At the ML-r2SCAN meta-GGA level, a (10-10) slab of hexagonal YRh3 intermetallic in P6_3/mmc, hexagonal shows a work function of 3.65 eV.

According to ML-HSE06 hybrid DFT, a (010) slab of triclinic barium titanium oxide (BaTi8O16) in P-1, triclinic (from the bulk band edges) has an ionization potential of 4.07 eV.

According to ML-r²SCAN with HSE06's shift, amorphous Si43Ni42La15 oxide (remark: a learned potential made the glass; this method failed a lab check) has an estimated Tauc gap of 5.18 eV.

According to ML-r²SCAN+U, cubic copper rhodium oxide (Cu2RhO4) in Fd-3m, cubic has a shear modulus of 45.0 GPa.

According to ML-HSE06 + SOC, the junction between In0.25Al0.25Ga0.5As and MgSe, strained to InP (001) (remark: this method failed a lab check) has a hole barrier from the first layer into the second of 1.83 eV.

At the ML-r2SCAN meta-GGA level, rhombohedral yttrium copper germanide (Y12Cu5Ge) in R3m, rhombohedral shows a formation energy of -0.22 eV/atom.

At the ML-r²SCAN, averaged at 300 K, over all directions level, monoclinic MgZnH2BrO2F in C2, monoclinic shows a mean hole mass of 2.86 mₑ.

According to ML-r2SCAN meta-GGA, PdGe/6H-SiC(0001) has an interface energy of 1.57 J/m².